Within ML-r2SCAN with HSE06 band edges, a Ti3SiC2/O-terminated diamond (111) Schottky junction (remark: this method failed a lab check) is found to have an n-type Schottky barrier of 3.73 eV.